Properties predicted by machine learning (not simulated directly):

ML-r²SCAN+rVV10 and r²SCAN run on ZnI2 (Ibam) finished: strongest infrared line's intensity = 129 km/mol
ML-r²SCAN run on trigonal HfSrTeO6 (#149) finished: strongest infrared line's intensity = 2195 km/mol
ML-r²SCAN run on trigonal GaGeS3 (#162) finished: strongest infrared line's intensity = 802 km/mol
ML-r²SCAN run on PbCO2 (P21/c) finished: strongest infrared line's intensity = 1844 km/mol
ML-r²SCAN+rVV10 and r²SCAN run on ScLiSi2O6 pyroxene (#15) finished: strongest infrared line's intensity = 1368 km/mol
ML-r²SCAN run on Y2SeS2 (P21/c) finished: strongest infrared line's intensity = 421 km/mol
ML-r²SCAN run on monoclinic CaSb2S4 (#11) finished: strongest infrared line's intensity = 1027 km/mol
ML-r²SCAN+U and HSE06 run on orthorhombic NiSc2SrO5 (#71) finished: strongest infrared line's intensity = 1656 km/mol